A fitted model's guesses for materials that may not exist (not simulated directly)

ML-HSE06 hybrid DFT run on ordered YGa0.5Al0.5O3 [P21/c] finished: low-frequency dielectric constant = 17.3
ML-r2SCAN and HSE06 run on Bi3Fe2SbO10 [Pnnm] finished: low-frequency dielectric constant = 32.3
ML-r2SCAN meta-GGA run on Ga2GeO5 [C2/c] finished: low-frequency dielectric constant = 14.5
ML-r2SCAN and r2SCAN+rVV10 run on HfNCl [Pmmn] finished: low-frequency dielectric constant = 14.6